Task: estimate the ML-r²SCAN+rVV10 result for Ge2MnSe4 [R-3m] (remark: probably metallic, and in good metals electrons carry most of the heat).
Answer: minimum lattice thermal conductivity 0.54 W/(m K)

Q: What does ML-DFT (r2SCAN) give for Ca3La6Pd [P-1]?
A: The resistivity times mean free path is 39 ×10⁻¹⁶ Ω m².